Surrogate-model predictions for materials that may not exist (not calculations):

We ran ML-r²SCAN on YV2Ga2 (I4/mmm) and found that its permittivity at 633 nm (ε1) is 6.8.
When TaV2Ga5Ge5W2 (No. 99) is calculated with ML-r²SCAN, the permittivity at 633 nm (ε1) is 20.7.
We ran ML-r²SCAN on Zn5IrGa4 (No. 123) and found that its permittivity at 633 nm (ε1) is -20.7.
We ran ML-r²SCAN on KCo2Ir (No. 166) and found that its permittivity at 633 nm (ε1) is 3.7.